SnZr2S6 in C2/c, Sn migration by the vacancy mechanism, charge: 2, path: the easiest | ML-r2SCAN on a learned potential's paths | migration barrier E_m 1.1 eV
amorphous Ge37Sn42Ta21 | ML-r2SCAN+rVV10 (remark: a learned potential made the glass) | energy of formation ΔE_f 0.2 eV per atom
Ga0.8125Al0.1875N/Al0.8125In0.1875N interface, strained to Al0.6875Ga0.3125N (10−10) | ML-HSE06 with spin–orbit coupling (remark: this method failed a lab check) | VBO (Al0.1875Ga0.8125N − In0.1875Al0.8125N) 0.2 eV
Tl3VO5 in P4/nmm | ML-hybrid DFT (HSE06) | electronic dielectric constant 5.0
ZnO(0001) covered by VSi2 | ML-r2SCAN with HSE06 band edges (remark: this method failed a lab check) | n-type Schottky barrier height -0.7 eV
Cs5Ca10Br2Cl2F21 in C2/m, F vacancy hopping, ion charge: -1, path: the easiest | ML-HSE06 on a learned potential's paths | migration barrier E_m 0.6 eV
AgPbBr3 in P2_1/m | ML-r2SCAN+rVV10 | predicted energy band gap 2.7 eV
ZrCo2As2 in I4/mmm | ML-DFT (r2SCAN) | shear modulus μ 66 GPa
V2MoO8(010) (Cmm2)/P(010) (Cmce) | ML-r2SCAN+rVV10 (remark: this method failed a lab check) | interfacial work of separation 0.5 J/m²
SrMnAsF in P4/nmm | ML-DFT (r2SCAN) | m_h 0.7 m_e
Y2Al7Fe5Rh2 in P2/c | ML-DFT (r2SCAN) | intraband plasma frequency 2.4 eV
Bi0.5La0.5ScO3/Pb0.5Sr0.5SnO3 interface, strained to Ba0.5Sr0.5Zr0.75Sn0.25O3 (001) | an ML model of a dielectric-dependent hybrid with spin–orbit coupling (remark: this method failed a lab check) | VBO (La0.5Bi0.5ScO3 − Sr0.5Pb0.5SnO3) 0.3 eV